## orthorhombic BaCa2Ag4BW (Pmma, #51)
ML-r2SCAN results
cohesion energy calculated with SO coupling: 3.58 eV atom⁻¹

## tetragonal AuNiHf (I4mm, #107)
ML-r2SCAN results
cohesion energy calculated with SO coupling: 5.29 eV atom⁻¹

## MnIr3In2 (Cmmm)
ML-r2SCAN results
cohesion energy calculated with SO coupling: 4.74 eV atom⁻¹

## cubic Cr8Ti3Si18B3 (Fm-3m, #225)
ML-r2SCAN results
cohesion energy calculated with SO coupling: 4.80 eV atom⁻¹

## orthorhombic AuRh5V2 (Pbam, #55)
ML-r2SCAN results
cohesion energy calculated with SO coupling: 5.24 eV atom⁻¹

## tetragonal Pt2Gd5Sb (I4/mcm, #140)
ML-r2SCAN results
cohesion energy calculated with SO coupling: 5.06 eV atom⁻¹

## rhombohedral Ag2Zr2LaSb2 (R-3m, #166)
ML-r2SCAN results
cohesion energy calculated with SO coupling: 4.28 eV atom⁻¹

## trigonal Ca3GePt9Rh3 (P-3, #147)
ML-r2SCAN results
cohesion energy calculated with SO coupling: 5.11 eV atom⁻¹